Values estimated by a neural network for possibly hypothetical materials (not first-principles results):

[ML-DFT-r2SCAN] CrGaS2 [Pca21]: rigidity modulus = 26.3 GPa
[ML-DFT-r2SCAN] GeCeV2N2 [P6_3/mmc, #194]: rigidity modulus = 91 GPa
[ML-DFT-r2SCAN] Zr3Ge2P [Immm]: rigidity modulus = 73 GPa
[ML-DFT-r2SCAN] Ag2HgGeF8 [P2/m, #10]: rigidity modulus = 10.0 GPa
[ML-r2SCAN+rVV10] Ba3CsN [Pm-3m, #221]: rigidity modulus = 6.9 GPa
[ML-DFT-r2SCAN] Y5Zr2GeC3N2 [P-1, #2]: rigidity modulus = 89 GPa
[ML-DFT-r2SCAN] Pd4InGa3 [R3]: rigidity modulus = 48.7 GPa
[ML-DFT-r2SCAN] K7Mg7In7Bi2Se3O21 [Cm]: rigidity modulus = 48.6 GPa
[ML-DFT-PBEsol] NiPt3Cu12 [P4/mmm]: rigidity modulus = 65 GPa
[ML-DFT-r2SCAN] ZnInHfN3 [Pca2_1, #29]: rigidity modulus = 62 GPa
[ML-r2SCAN+rVV10] PF3·2HF [P1, #1]: rigidity modulus = 5.7 GPa
[ML-DFT-r2SCAN] Sr5Ir2S9 [P321, #150]: rigidity modulus = 25.0 GPa
[ML-DFT-r2SCAN] RhZn11 [Cmmm, #65]: rigidity modulus = 50 GPa
[ML-DFT-r2SCAN] Y3SbAs2 [P6/mmm, #191]: rigidity modulus = 47.6 GPa
[ML-DFT-r2SCAN] Fe4P4IrPt3 [R3m, #160]: rigidity modulus = 59 GPa
[ML-r2SCAN+rVV10] Ca2Ge5Se8 [P4/mmm, #123]: rigidity modulus = 24.3 GPa